Approximate values from a learned model for real and hypothetical materials (not simulated directly)

1. Ac2MgS6Ti (C2/m, no. 12), (201)-oriented surface: ML-r2SCAN ionization energy 5.89 eV
2. amorphous Ga30Al29Hf27Sc14 oxide: ML-r2SCAN with HSE06's shift (remark: a learned potential made the glass; this method failed a lab check) predicted Tauc band gap 5.22 eV